Estimates, from a fitted model

For each compound: ML-estimated low-frequency dielectric constant; ML-estimated band gap [electron volts]; ML-estimated formation enthalpy [eV per atom]
Y₂Nb₃N₇, 50.1 1.34 -1.41
GeW₂O₆, 16.6 1.03 -2.00
GdVRuO₆, 16.4 1.30 -2.47
Ti0.33Hf0.67PbO3, 195 3.67 -2.65